a-HfO₂ covered by YGa by ML-r²SCAN (remark: a learned potential made the glass) → work of separation with slabs frozen at the interface geometry 3.09 J/m2
glassy Ge–Si–Te (12 at.% Ge, 9 at.% Si and 79 at.% Te) by ML-r²SCAN+D3 (remark: a learned potential made the glass) → formation energy 0.07 eV per atom
AuCu₃ contact to GaSb(100) by ML-r²SCAN → energy per unit interface area 0.75 J/m2
interface of KNb₀.₅Sb₀.₅O₃ with LaScO₃ on a (001) BaTiO₃ substrate by an ML model of a dielectric-dependent hybrid+SOC (remark: this method failed a lab check) → valence band lineup (KNb₀.₅Sb₀.₅O₃ measured from LaScO₃) -0.37 eV